formula	method	interfacial energy [J/m²]
RuGa on InAs(110)	ML-DFT (r2SCAN)	0.82
YRh/AlGaN<sub>2</sub> (10-10)	ML-DFT (r2SCAN)	0.15